Surrogate-model predictions

1. SiC (space group F-43m), Sr migration by the vacancy mechanism, 3C, on C's site, paired with a vacancy of C, charge +2: ML-estimated r2SCAN migration barrier 5.46 eV
2. AlN (space group P63mc), Mn migration by the vacancy mechanism, wurtzite, on Al's site, paired with a vacancy of Al, charge +1: ML-estimated r2SCAN migration barrier 3.1 eV
3. rhombohedral LaAlO3, In hopping between interstitial positions, triply positive: ML-HSE06 migration barrier 1.33 eV
4. HfO2 (space group P21/c), Bi migration by the interstitial mechanism, monoclinic, charge +3: ML-predicted HSE06 migration barrier 2.23 eV
5. β-Ga2O3, Br hopping between interstitial positions, triply positive: ML-r2SCAN migration barrier 0.77 eV
6. tetragonal SnO, Pt hopping between interstitial positions, doubly positive: surrogate r2SCAN migration barrier 0.98 eV
7. wurtzite BeO, Pt hopping between interstitial positions, net charge 0: surrogate r2SCAN migration barrier 1.01 eV
8. C54 TiSi2, Si-vacancy-assisted migration of Si-site Cd: ML-estimated r2SCAN migration barrier 1.42 eV
9. zinc-blende ZnTe, Hf hopping between interstitial positions, doubly positive: ML-HSE06 migration barrier 1.65 eV
10. rhombohedral LiTaO3, N hopping between interstitial positions, singly positive: estimated r2SCAN migration barrier 1.55 eV
11. garnet Y3Al5O12, Ta hopping between interstitial positions, singly positive: surrogate r2SCAN migration barrier 1.33 eV
12. zircon-type HfSiO4, Cd hopping between interstitial positions, net charge 0: estimated r2SCAN migration barrier 0.29 eV